Estimated by a model fitted to DFT

crystal; symmetry; system; method; result
CuAu-type In0.5Ga0.5As; -; Al_Ga–Si_Ga, an ordered alloy; ML-predicted HSE06; binding energy (positive if they attract) (Al_Ga(0) + Si_Ga(+1) → Al_Ga–Si_Ga(+1)) -0.03 eV
monoclinic zirconia; P21/c; F_O–K_i; ML-estimated HSE06; binding energy (positive if they attract) (F_O(+1) + K_i(+1) → F_O–K_i(+2)) -0.11 eV